Estimates, from a fitted model

# ML-estimated band gap [eV]; ML-estimated high-frequency dielectric constant
Na₂CdSnS₃.₉₈Te₀.₀₂ is 2.54, 4.25
Sn5Ge9Te12Se2 is 0.56, 31.0
InSb₀.₉₉Bi₀.₀₁ is 0.17, 15.7
Sr₀.₀₄Ca₀.₉₆As₃ is 0.89, 12.8
RbSmGeS₄ is 3.14, 4.82
Tl₂Hg₀.₇Zn₀.₃GeS₄ is 2.19, 6.9
Na₄PbTe₃ is 1.56, 6.7
Zn₁.₀₇Ga₁.₈₄₃Bi₀.₀₉₇O₄ is 4.18, 3.64
Se₂N₂ClO is 2.70, 4.11
Gd0.04Pr0.96FeS3 is 0.67, 10.1
Cd₀.₀₅Zn₀.₉₅Se is 2.59, 6.0
MgGa2Se2S1.8O0.2 is 2.96, 5.3
AgLiZnS₂ is 2.59, 5.3
Na3CdIn5Sn3Se16 is 1.95, 5.9
Eu₂Ge₂O₇ is 3.47, 3.52
Ge₀.₁Si₀.₉O₂ is 7.74, 2.41
Rb2Ge0.7Sn0.3I6 is 1.26, 4.60
Gd3In5O12 is 3.80, 4.04
CsNb3Se2O12 is 3.48, 4.26
H2CeP1.92Sb0.08O8 is 3.26, 2.72
Cu0.92Ni0.08F2 is 3.74, 2.53
Bi2Te2.6S0.4 is 0.24, 29.7
InNaS₀.₆Se₁.₄ is 2.60, 5.9
B₀.₃Ga₀.₇As is 1.57, 10.8